Estimates from a network trained on simulations (not calculations):

tetragonal Ga$_2$Te$_5$(121)/orthorhombic LaOS(111) interface
functional: ML-r²SCAN+rVV10
interface dipole: 1.37 eV